formula  symmetry  case  functional  remark  (0/1-) acceptor level above the valence band [eV]
Sb2Pd3Se8  Pbam  vacancy on the Sb sublattice (V(Sb))  ML-r2SCAN with HSE06 band edges  further charges may be stable  0.51
TaBaRbS4  Pnma  vacancy on the Ba sublattice (V(Ba))  ML-HSE06  further charges may be stable  1.01
ordered Hf0.25Zr0.75O2  P1  Zr-site vanadium  ML-HSE06  further charges may be stable  2.51
ZnMgLi5As3  P63mc  As self-interstitial (As(i))  ML-HSE06  further charges may be stable  0.75
Cu2SrGeTe4  I-4  N on Te's site  ML-HSE06  further charges may be stable  0.05
HfMg2O4  Fddd  O-site As (As(O))  ML-r2SCAN with HSE06 band edges  further charges may be stable  3.24
ZrIn3F7  P1  Zr-site Ni (Ni(Zr))  ML-HSE06  further charges may be stable  0.45
Si  Fd-3m  substitutional Ni impurity (Ni(Si))  ML-r2SCAN with HSE06 band edges  further charges may be stable  0.73
Ba2Si5N8  Pmn21  Si-site Al (Al(Si))  ML-HSE06  further charges may be stable  0.66
HfPb3O8  P-421m  antisite O on the Pb sublattice (O(Pb))  ML-HSE06  further charges may be stable  1.56
Mg3SeS2  Immm  N on Se's site  ML-HSE06  further charges may be stable  0.43
TiZn3CaN4  I41/a  antisite Zn on the Ca sublattice (Zn(Ca))  ML-r2SCAN with HSE06 band edges  further charges may be stable  2.70
Te2OGeS4  Pc  Ge-site Bi (Bi(Ge))  ML-r2SCAN with HSE06 band edges  further charges may be stable  0.69
NbGeO2F5  R-3m  Ge-site Ga (Ga(Ge))  ML-HSE06  further charges may be stable  1.24
RhInNa2S4  R-3m  S-site F (F(S))  ML-r2SCAN+rVV10 with HSE06 band edges  further charges may be stable  1.91
Ba4Hf3O10  I4/mmm  Sc on Hf's site  ML-DD-RSH-CAM  further charges may be stable  1.75
Mg2GeO4  Fd-3m  O-site N (N(O))  ML-r2SCAN with HSE06 band edges  further charges may be stable  3.19
Mo3InLiO8  P3m1  O-site N (N(O))  ML-r2SCAN with HSE06 band edges  further charges may be stable  1.08
ordered Mg0.5Zn0.5S  Pmc21  Zn-site Cr (Cr(Zn))  ML-HSE06  further charges may be stable  3.10
Y3Ga5O12  Ia-3d  Mg on Y's site  ML-DD-RSH-CAM  further charges may be stable  2.19
Mo2ZrO8  C2/m  O-site C (C(O))  ML-HSE06  further charges may be stable  3.29
ScAuCaTe3  P21/m  vacancy on the Sc sublattice (V(Sc))  ML-r2SCAN+rVV10 with HSE06 band edges  further charges may be stable  0.00
Ho3LiGe2O8H2  C2/c  vacancy on the H sublattice (V(H))  ML-r2SCAN with HSE06 band edges  further charges may be stable; 4f levels left out  2.57
Ba4Sb2O  I4/mmm  Sb-site Sn (Sn(Sb))  ML-r2SCAN with HSE06 band edges  further charges may be stable  0.49
LaBa2SbO6  R-3  O-site N (N(O))  ML-r2SCAN with HSE06 band edges  further charges may be stable  2.26
Ba4Bi4TeMoO16  P2/m  Ba on Bi's site  ML-r2SCAN with HSE06 band edges  further charges may be stable  0.43
LaPS4  I41/acd  S-site N (N(S))  ML-r2SCAN+rVV10 with HSE06 band edges  further charges may be stable  0.92
KTlSiSeS2  C2/m  interstitial K  ML-HSE06  further charges may be stable  2.48
MgGeAsP  Cc  As-site Sn (Sn(As))  ML-HSE06  further charges may be stable  0.86
CdHoLiO3  Cmcm  vacancy on the Li sublattice (V(Li))  ML-HSE06  further charges may be stable; 4f levels left out  0.64
Ge3N4  P63/m  Ti on Ge's site  ML-r2SCAN with HSE06 band edges  further charges may be stable  3.44
SrCaAg2P2  P-3m1  Pt on Ag's site  ML-r2SCAN+rVV10 with HSE06 band edges  further charges may be stable  0.10